* Tl on amorphous HfSiO4: ML-DFT (r2SCAN) (remark: a learned potential made the glass; this method failed a lab check) effective work function 3.98 eV
* Nb3Cr on amorphous ZrO2 with 7 O/nm² between them: ML-DFT (r2SCAN) (remark: a learned potential made the glass; this method failed a lab check) effective work function 4.08 eV